## a-SiO2/(Lu,Nb)Ox/a-HfO2 (interlayer with Lu:Nb = 50:50 and 3.6×10¹⁴ cations cm⁻²)
ML-r²SCAN results
remark: a learned potential made the glass; this method failed a lab check; the HfO2 is largely crystalline
change in threshold voltage: -0.066 V

## amorphous SiO2/HfO2 gate stack with 50% B–50% Nb oxide dipole layer
ML-r²SCAN results
remark: a learned potential made the glass; this method failed a lab check; the HfO2 is largely crystalline
change in threshold voltage: -0.192 V

## amorphous SiO2/HfO2 gate stack with 75% Sn–25% In oxide dipole layer
ML-r²SCAN results
remark: a learned potential made the glass; this method failed a lab check; the HfO2 is largely crystalline
change in threshold voltage: -0.043 V

## amorphous SiO2/HfO2 gate stack with 75% Ac–25% Na oxide dipole layer
ML-r²SCAN results
remark: a learned potential made the glass; this method failed a lab check; the HfO2 is largely crystalline
change in threshold voltage: -0.920 V

## amorphous SiO2/HfO2 gate stack with 75% Dy–25% Rb oxide dipole layer
ML-r²SCAN results
remark: a learned potential made the glass; this method failed a lab check; the HfO2 is largely crystalline
change in threshold voltage: -0.798 V

## amorphous SiO2/HfO2 stack with a layer of zirconium oxide at a cation areal density of 3.6×10¹⁴ cm⁻²
ML-r²SCAN results
remark: a learned potential made the glass; this method failed a lab check; the HfO2 is largely crystalline
change in threshold voltage: -0.091 V

## amorphous SiO2/HfO2 gate stack with 75% Al–25% Tc oxide dipole layer
ML-r²SCAN results
remark: a learned potential made the glass; this method failed a lab check; the HfO2 is largely crystalline
change in threshold voltage: 0.041 V

## amorphous SiO2/HfO2 gate stack with 75% Gd–25% Hg oxide dipole layer
ML-r²SCAN results
remark: a learned potential made the glass; this method failed a lab check; the HfO2 is largely crystalline
change in threshold voltage: -0.687 V

## amorphous SiO2/HfO2 gate stack with 75% Ta–25% Pr oxide dipole layer
ML-r²SCAN results
remark: a learned potential made the glass; this method failed a lab check; the HfO2 is largely crystalline
change in threshold voltage: -0.241 V

## a-SiO2/(Ba,Zr)Ox/a-HfO2 (interlayer with Ba:Zr = 50:50 and 10.9×10¹⁴ cations cm⁻²)
ML-r²SCAN results
remark: a learned potential made the glass; this method failed a lab check; the HfO2 is largely crystalline
change in threshold voltage: -0.860 V

## amorphous SiO2/HfO2 with an oxide layer of 75% Sr and 25% Ta
ML-r²SCAN results
remark: a learned potential made the glass; this method failed a lab check; the HfO2 is largely crystalline
change in threshold voltage: -0.932 V

## amorphous SiO2/HfO2 gate stack with 75% Nb–25% Li oxide dipole layer
ML-r²SCAN results
remark: a learned potential made the glass; this method failed a lab check; the HfO2 is largely crystalline
change in threshold voltage: -0.434 V